Machine-learning estimates, not calculations

ML-HSE run on 3C-SiC, bismuth-vacancy pair (Bi_C–V_C) finished: binding energy (positive if they attract) (Bi_C(0) + v_C(0) → Bi_C–v_C(0)) = 2.59 eV
ML-estimated HSE run on ferroelectric orthorhombic HfO2, carbon-tungsten pair (C_O–W_Hf) finished: binding energy (positive if they attract) (C_O(+4) + W_Hf(+2) → C_O–W_Hf(+6)) = -0.06 eV
surrogate HSE run on monoclinic ZrO2 (space group P21/c), selenium-tantalum pair (Se_O–Ta_Zr) finished: binding energy (positive if they attract) (Fermi level at the host's own trapped hole's level) = -0.61 eV
estimated HSE run on diamond cubic Si, vacancy-iron pair (V_Si–Fe_i) finished: binding energy (positive if they attract) (v_Si(-1) + Fe_i(0) → v_Si–Fe_i(-1)) = 2.02 eV